- Ca$_{14}$HgCdS$_{16}$ (P4/mmm, no. 123): ML-HSE06 hybrid DFT estimated band gap 1.73 eV
- SiO$_2$(001) [P4$_1$2$_1$2]/CaMg$_2$N$_2$(10$\bar{1}$1) heterostructure: ML-r2SCAN+rVV10 with HSE06 band edges valence band offset ΔE$_v$ (positive if lower in CaMg$_2$N$_2$) -3.67 eV
- KZn(NH)(NH2) (Pnma): ML-r2SCAN meta-GGA (remark: without LO-TO splitting) maximum zone-center phonon frequency (no LO-TO splitting) 3536 cm⁻¹
- V$_3$Sb(100)/CrB(010): ML-r2SCAN+rVV10 (remark: this method failed a lab check) work of separation (WoS) 5.13 J m⁻²
- NiTi$_6$N$_4$ (Cmcm, no. 63): ML-r2SCAN meta-GGA shear modulus μ 139 GPa
- Ba$_2$GaAlO$_4$ (P$\bar{3}$m1, no. 164): ML-r2SCAN+U shear modulus μ 36.5 GPa
- KBiP₂S₆ (R3), potassium self-interstitial (Kᵢ): ML-HSE06 hybrid DFT (remark: further charges may be stable) trap level E$_t$ − E$_v$ (+/0) 2.45 eV
- Ba$_2$Ag$_8$Se$_7$ (Pmn2$_1$, no. 31), Gd atom occupying an Ag lattice site: ML-r2SCAN+rVV10 with HSE06 band edges (remark: further charges may be stable; 4f levels left out) trap level E$_t$ − E$_v$ (0/-) 1.18 eV